Machine-learning estimates, not calculations

ZrO2 in P42/nmc, mobile interstitial W [+3], tetragonal; ML-r2SCAN; migration barrier 2.3 eV
zinc-blende ZnTe, Mo_Zn bound to a nearest-neighbour Zn vacancy in the -2 charge state; ML-r2SCAN; hopping barrier for long-range diffusion 1.44 eV
zinc-blende GaAs, -3 state of the Lu_Ga–V_Ga complex; surrogate HSE06; migration barrier 2.25 eV
SiC, Sc_Si + V_Si complex with charge -2, 3C; estimated r2SCAN; long-range migration barrier 3.77 eV
ZnS in F-43m, migration of interstitial Ge, zinc-blende, charge -2; ML-r2SCAN; migration barrier 0.95 eV
AlAs, +2 state of Nb_int, zinc-blende; ML-predicted r2SCAN; energy barrier for diffusion (excluding formation) 1.95 eV
GeO2, +1 state of Pd on interstitial sites, α-quartz; estimated r2SCAN; hopping barrier for long-range diffusion 0.47 eV
BeO in P63mc, S on the O site paired with a O vacancy carrying total charge +2, wurtzite; ML-predicted r2SCAN; hopping barrier for long-range diffusion 2.66 eV